Properties predicted by machine learning for real and hypothetical materials (not first-principles results).

Ge2CF2 in P-3m1 by ML-r2SCAN+D4 -> Young's modulus 59 GPa
Zr2TiAu4Ac4 in C2/m by ML-r2SCAN -> Young's modulus 63 GPa